A fitted model's guesses for known or invented materials

ML-r2SCAN predicts that Y3Au2Ga9 [Immm] has a √⟨v_F²⟩ of 6.3 ×10⁵ m/s. ML-r2SCAN gives La4InGe [C2/m] a √⟨v_F²⟩ of 3.0 ×10⁵ m/s. ML-r2SCAN gives Ta2Ag3Y2 [C2/m, monoclinic] a √⟨v_F²⟩ of 3.4 ×10⁵ m/s. ML-r2SCAN gives Sn6Ag3Cu4Sc5Hf4 [P4/mmm, tetragonal] a √⟨v_F²⟩ of 3.2 ×10⁵ m/s.